# Estimates from a network trained on simulations for real and hypothetical materials (not first-principles results)

formula; functional; n-type Schottky barrier [eV]
Sn(100) on Zr-ended SrZrO3(010) (orthorhombic perovskite structure); ML-r2SCAN+rVV10 with HSE06 band edges; 1.74
Au(111) on LaGaO3(010); ML-r2SCAN+rVV10 with HSE06 band edges; 3.44
Zn(0001) on AlN(10−10); ML-r2SCAN+rVV10 with HSE06 band edges; 2.70
Bi(0001) on YAlO3(100); ML-r2SCAN+rVV10 with HSE06 band edges; 3.62
Pt(111) on Y2O3(110); ML-r2SCAN+rVV10 with HSE06 band edges; 3.10
TiAl(101) on BaO(001); ML-r2SCAN+rVV10 with HSE06 band edges; 0.10
CuAu(101) on quartz-type SiO2(0001); ML-r2SCAN+rVV10 with HSE06 band edges; 2.75
TiN(001) on LiCl(110) (rock salt structure); ML-r2SCAN+rVV10 with HSE06 band edges; 2.65
Ru(0001) on Pb-ended PbTiO3(100) (tetragonal perovskite structure); ML-r2SCAN+rVV10 with HSE06 band edges; 1.05
La(111) on Hf-ended SrHfO3(101) (orthorhombic perovskite structure); ML-r2SCAN+rVV10 with HSE06 band edges; 1.21
Ir(111) on ZnF2(100); ML-r2SCAN+rVV10 with HSE06 band edges; 2.29
Ag(001) on ZnTiO3(0001); ML-r2SCAN+rVV10 with HSE06 band edges; 2.00
Sn(100) on baddeleyite-type ZrO2(−111); ML-r2SCAN+rVV10 with HSE06 band edges; 1.33
Pt(111) on Al2SiO5(101); ML-r2SCAN+rVV10 with HSE06 band edges; 3.68
Cu3Au(111) on LiF(001); ML-r2SCAN+rVV10 with HSE06 band edges; 6.42
Re(0001) on BaO(110); ML-r2SCAN+rVV10 with HSE06 band edges; 0.32
Mg(0001) on ZnGa2O4(001); ML-r2SCAN+rVV10 with HSE06 band edges; 0.05
Pd(001) on zinc blende-type SiC(110); ML-r2SCAN+rVV10 with HSE06 band edges; 0.94
Zr(0001) on YTaO4(010) (M′-fergusonite structure); ML-r2SCAN+rVV10 with HSE06 band edges; 1.10
Al(111) on CaO(001) (rock salt structure); ML-r2SCAN+rVV10 with HSE06 band edges; 1.64
Cu(111) on LaOBr(001); ML-r2SCAN+rVV10 with HSE06 band edges; 1.54
Bi(0001) on CaSnO3(001); ML-r2SCAN+rVV10 with HSE06 band edges; 0.85
Mo(110) on α-silicon nitride-type Si3N4(10−10); ML-r2SCAN+rVV10 with HSE06 band edges; 3.63
Zn(0001) on PbF2(110); ML-r2SCAN+rVV10 with HSE06 band edges; 2.15
Pb(001) on CaWO4(112); ML-r2SCAN+rVV10 with HSE06 band edges; 1.10
Ag(111) on SrSnO3(001); ML-r2SCAN+rVV10 with HSE06 band edges; 0.44
CuZn(110) on ZnTiO3(10−14); ML-r2SCAN+rVV10 with HSE06 band edges; 1.29
TiAl(101) on WO3(−101); ML-r2SCAN+rVV10 with HSE06 band edges; -0.13
K(110) on β-gallia-type Ga2O3(010); ML-r2SCAN+rVV10 with HSE06 band edges; 0.51
Cr(110) on ZnTiO3(0001); ML-r2SCAN+rVV10 with HSE06 band edges; 1.04
Sb(0001) on Zr-terminated CaZrO3(010); ML-r2SCAN+rVV10 with HSE06 band edges; 3.02
Ir(001) on BaO-ended BaZrO3(001) (cubic perovskite structure); ML-r2SCAN+rVV10 with HSE06 band edges; 1.89